A fitted model's guesses for materials that may not exist (not calculations)

A (021)-oriented surface of titanium disilicide in Cmcm was studied in ML-r2SCAN, where its adsorption energy of F by r2SCAN equals -1.37 eV. Within ML-PBEsol, Sr2Nd2O5 in Cmce is found to have a shear modulus of 52 GPa. A (10-10)-oriented surface of Sc2RuGa3 in P63/mmc was studied in ML-r2SCAN, where its work function equals 3.56 eV. Within ML-r2SCAN+rVV10 with HSE06 band edges, Fd-3m Si (110) with an I4/mmm Na2HgO2 (110) overlayer, lattice match 3 is found to have a valence offset (film less substrate) of -2.01 eV. Within ML-r2SCAN, a neutral O vacancy in Ca23ThHfW7O48 in P-1 (O-rich) is found to have a defect formation energy of 5.55 eV. the β-Al0.5In0.25Ga1.25O3/β-Al1.5In0.5O3 heterojunction grown on β-Al0.5Ga1.5O3(−201) was studied in an ML model of a dielectric-dependent hybrid + SOC (remark: this method failed a lab check), where its hole barrier from the first layer into the second equals 0.20 eV. A (010)-oriented surface of Ba2DyV3O11 in P21/c (from the bulk band edges) was studied in ML-HSE06 (remark: 4f levels left out), where its ionization potential equals 8.12 eV. Within ML-r2SCAN, a dilute Al dopant in elemental rhodium is found to have a heat of solution from its element of -2.01 eV. C6H20SbNiO16 in P-1 was studied in ML-r2SCAN+U+rVV10, where its hole mass equals 15.7 m_e. Within ML-r2SCAN, Ta6NbRu5 in Immm is found to have a plasma frequency of 3.85 eV. Within ML-r2SCAN+rVV10, 1L Bi2Se3 contacted by Fe (110) is found to have a unrelaxed work of separation of 3.61 J/m². Within ML-r2SCAN with HSE06 band edges, a HfGa2 contact on CdZnTe2 (001) (remark: this method failed a lab check) is found to have an electron barrier of 0.73 eV. boron fluoride oxide in P21/c was studied in ML-r2SCAN+rVV10, where its predicted band gap equals 7.67 eV. Cc Ga2Se3 (010)/P42/mnm TiO2 (100) was studied in ML-r2SCAN+rVV10 (remark: this method failed a lab check), where its work of separation equals 0.46 J/m². Y2Co2Al in Cm was studied in ML-r2SCAN, where its bulk modulus equals 79 GPa. Na3NbSe4 in Pnma was studied in ML-r2SCAN+rVV10, where its hole mass equals 1.73 m_e. the TiN (001)/RuO2 (101) interface was studied in ML-r2SCAN+rVV10 (remark: this method failed a lab check), where its work of separation equals 2.64 J/m². Ba2Sn3O8 in C2/m (at 300 K) was studied in ML-r2SCAN, where its isotopically pure lattice thermal conductivity equals 6.7 W/(m K). Nb15Ru in Pm-3m was studied in ML-r2SCAN, where its shear modulus equals 33.1 GPa. R-3m Ca2PI (0001)/I4/mmm SnF4 (001) was studied in ML-r2SCAN+rVV10 (remark: this method failed a lab check), where its work of separation equals 0.40 J/m². Within ML-r2SCAN+rVV10 with HSE06 band edges, R-3m RbYS2(10-14) on P63mc AlN(10-10) is found to have a valence offset (film less substrate) of 0.50 eV. Within ML-DD-RSH-CAM, substitutional Se on the Sb site in NbRuSb in F-43m (remark: further charges may be stable) is found to have a transition level above valence band (+1/0) of 0.93 eV. Nd3La3Fe8Ge4 in P6/mmm was studied in ML-r2SCAN, where its energy of formation equals -0.30 eV per atom. monolayer α-In2Se3 (octahedral In down) on Sn(101) was studied in ML-r2SCAN+rVV10 with HSE06 band edges (remark: this method failed a lab check), where its electron barrier equals -0.46 eV.